At the ML-DFT-r2SCAN level, a crystalline MnWC2 electrode on a-HfSiO4 (remark: a learned potential made the glass; this method failed a lab check) shows an effective metal work function of 4.69 eV. At the ML-r2SCAN+rVV10 level, CuMn3Ge8Te12 (Cm) shows an E_form of -0.14 eV atom⁻¹. At the ML-DFT-r2SCAN level, FrCuCoS2 (I-4m2) shows an E_form of -0.76 eV atom⁻¹. According to ML-DFT-r2SCAN, HfNi2Si2 deposited on In2AsP (110) has an interfacial energy σ of 1.04 J/m². According to ML-r2SCAN+rVV10, glassy HfAlON (30 at.% Hf, 5.3 at.% Al, 58.2 at.% O and 6.5 at.% N) (remark: a learned potential made the glass) has an elastic modulus of 157 GPa. At the ML-DFT-HSE06 level, O-site F in ZnSnO3 (zinc metastannate) (No. 161) (remark: further charges may be stable) shows a (+/0) defect level above the top of the valence band of 3.16 eV. At the ML-DFT-HSE06 level, the (010) surface of In3Ga2P5 (C2) (from the bulk band edges) shows a valence band maximum below the vacuum level of 5.57 eV. At the ML-DFT-r2SCAN level, MgSc4Fe6O16 (P-3) shows a high-frequency dielectric constant ε∞ (r2SCAN) of 5.56.